Rough figures, taken from calculations and perturbed at random.

Note that the approximate HSE06 metastable transition level above valence band (+3/+2) for F$_{O}$–N$_{O}$ in zincite (zinc monoxide) is about 0.6 eV.
The metastable transition level above valence band (+3/+2) obtained with approximate r2SCAN for Al$_{Si}$–C$_{O}$ in quartz (silicon(IV) oxide) (P3$_{2}$21) (remark: Al_Si–C_O(+3) may not be converged) is about 1.06 eV.
Approximate HSE06 puts the metastable transition level above valence band (+3/+2) for O on C's site next to O on C's site in 4H-SiC (P63mc) at about -0.2 eV.
Our approximate PBE0 estimate of the metastable transition level above valence band (+2/+1) for Mg on Zn's site next to S on O's site in wurtzite ZnO (P63mc) is about 0.80 eV.
Question: For Si on Al's site next to Te on As's site in zinc-blende AlAs (F-43m), what is the metastable transition level above valence band (+2/+1) in approximate HSE06? Answer: about 1.08 eV.
The approximate HSE06 metastable transition level above valence band (0/-1) for a vacancy of O next to a vacancy of O in HfZrO4 (Pc, an ordered alloy) is about 4.76 eV.
With the approximate r2SCAN functional, the metastable transition level above valence band (+8/+7) for C on O's site next to C on O's site in monoclinic ZrO2 (P21/c) (remark: C_O–C_O(+8) has rearranged away from the named sites; C_O–C_O(+8) may not be converged; a level of C_O–C_O may be missing) works out to 1.22 eV.
Method: approximate HSE06; property: metastable transition level above valence band (+2/+1); structure: F$_{O}$–P$_{Ge}$ in α-quartz germanium(IV) oxide (P3$_{1}$21); value: about 4.7 eV.
Q: What is the approximate r2SCAN metastable transition level above valence band (0/-1) for Va$_{O}$–H$_{i}$ in cubic yttrium sesquioxide (Ia$\bar{3}$) (remark: the atom fills the vacancy)? A: about 4.2 eV.
In this work, the metastable transition level above valence band (+2/+1) for Zr$_{Al}$–H$_{i}$ in alpha-aluminum(III) oxide (R$\bar{3}$c) at the approximate r2SCAN level is about 4.62 eV.
What does approximate HSE06 give for the metastable transition level above valence band (0/-1) of Zr on Y's site next to a vacancy of Y in cubic Y2O3 (Ia-3)? about 0.99 eV.
This section concerns C$_{O}$–Ga$_{Si}$ in quartz (silicon(IV) oxide) (P3$_{2}$21) (remark: C_O–Ga_Si(+1) has rearranged away from the named sites; C_O–Ga_Si can rearrange into a lower defect), whose metastable transition level above valence band (+2/+1) in approximate r2SCAN is about -0.1 eV.
We report the approximate r2SCAN metastable transition level above valence band (+2/+1) for Al$_{Zn}$–Al$_{Zn}$ in zinc-blende ZnS as about 3.64 eV.
Approximate r2SCAN | F$_{O}$–S$_{O}$ in beta-gallium sesquioxide | metastable transition level above valence band (+4/+3) | about -0.6 eV
Modelling La on Hf's site next to interstitial H in HfSiO4 (I41/amd) with approximate HSE06, one finds that the metastable transition level above valence band (-1/-2) is 3.5 eV.
The approximate PBE0 data give the metastable transition level above valence band (+2/+1) for a N$_{O}$ center in hexagonal lanthanum sesquioxide (remark: the host may rearrange around N_O(+2)) as 2.36 eV.
The metastable transition level above valence band (-1/-2) obtained with approximate r2SCAN for Ca$_{Hf}$–N$_{O}$ in monoclinic hafnium(IV) oxide (P2$_{1}$/c) is 1.58 eV.
